ML-r²SCAN gives Sr3GaO3Cl3 (space group Pnma) (at 300 K) a median phonon group velocity (heat-carrying modes) of 2.06 km/s. ML-r²SCAN+rVV10 gives trigonal Ca₂SnS₃ (space group No. 164) (at a temperature of 300 K) a median phonon group velocity (heat-carrying modes) of 2.46 km/s. ML-r²SCAN gives cubic Y₃TaO₇ (space group No. 199) (at a temperature of 300 K) a median phonon group velocity (heat-carrying modes) of 3.09 km/s. ML-r²SCAN predicts that triclinic La₂MnIn₂Se₆O (space group No. 1) (at a temperature of 300 K) has a median phonon group velocity (heat-carrying modes) of 1.71 km/s. ML-r²SCAN+rVV10 predicts that rhombohedral Sr₆Ca₂As₂Te₅ (space group No. 166) (at a temperature of 300 K) has a median phonon group velocity (heat-carrying modes) of 1.87 km/s. ML-r²SCAN gives monoclinic NaLiBiSbSe₄ (space group No. 8) (at a temperature of 300 K) a median phonon group velocity (heat-carrying modes) of 1.59 km/s. ML-r²SCAN+rVV10 gives TbBr3 (space group Cmcm) (at 300 K) a median phonon group velocity (heat-carrying modes) of 1.62 km/s. ML-r²SCAN gives Rb2InAlO4 (space group P-3m1) (at 300 K) a median phonon group velocity (heat-carrying modes) of 2.84 km/s. ML-r²SCAN+U predicts that monoclinic Sc₂B₄O₉ (space group No. 5) (at a temperature of 300 K) has a median phonon group velocity (heat-carrying modes) of 3.77 km/s. ML-r²SCAN predicts that rhombohedral LaGa₃(BO₃)₄ (space group No. 155) (at a temperature of 300 K) has a median phonon group velocity (heat-carrying modes) of 2.90 km/s. ML-r²SCAN gives trigonal Eu₂O₃ (europia) (space group No. 164) (at a temperature of 300 K) a median phonon group velocity (heat-carrying modes) of 2.73 km/s. ML-r²SCAN gives hexagonal Li₈TiO₆ (space group No. 185) (at a temperature of 300 K) a median phonon group velocity (heat-carrying modes) of 4.63 km/s. ML-r²SCAN gives tetragonal K₂PdF₆ (potassium hexafluoropalladate(IV)) (space group No. 136) (at a temperature of 300 K) a median phonon group velocity (heat-carrying modes) of 1.82 km/s. ML-r²SCAN+U gives orthorhombic Y₂GaSbO₇ (space group No. 74) (at a temperature of 300 K) a median phonon group velocity (heat-carrying modes) of 3.77 km/s. ML-r²SCAN+rVV10 predicts that monoclinic BiGaAl₂S₆ (space group No. 15) (at a temperature of 300 K) has a median phonon group velocity (heat-carrying modes) of 1.69 km/s. ML-r²SCAN+rVV10 predicts that monoclinic ZnPdPtS₄ (space group No. 15) (at a temperature of 300 K) has a median phonon group velocity (heat-carrying modes) of 2.41 km/s. ML-r²SCAN+rVV10 gives monoclinic CsAuS₃ (space group No. 15) (at a temperature of 300 K) a median phonon group velocity (heat-carrying modes) of 1.25 km/s. ML-r²SCAN+rVV10 gives monoclinic NaF (sodium fluoride) (space group No. 11) (at a temperature of 300 K) a median phonon group velocity (heat-carrying modes) of 3.03 km/s. ML-r²SCAN+rVV10 predicts that monoclinic Mg₃Ga₂Ag₄As₂Se₁₂ (space group No. 4) (at a temperature of 300 K) has a median phonon group velocity (heat-carrying modes) of 1.39 km/s. ML-r²SCAN predicts that Cu8Sb3AsH4 (space group R3c) (at 300 K) has a median phonon group velocity (heat-carrying modes) of 1.69 km/s. ML-r²SCAN predicts that CsNb3Si2GeO14 (space group P21/c) (at 300 K) has a median phonon group velocity (heat-carrying modes) of 2.47 km/s. ML-r²SCAN+U predicts that NaCrW2O8 (space group C2/c) (at 300 K) has a median phonon group velocity (heat-carrying modes) of 2.57 km/s. ML-r²SCAN predicts that tetragonal Nb₂Co₂ClSb (space group No. 122) (at a temperature of 300 K) has a median phonon group velocity (heat-carrying modes) of 2.78 km/s. ML-r²SCAN+rVV10 predicts that cubic ordered CdS₀.₂₅Se₀.₇₅ (space group No. 215) (at a temperature of 300 K) has a median phonon group velocity (heat-carrying modes) of 1.76 km/s.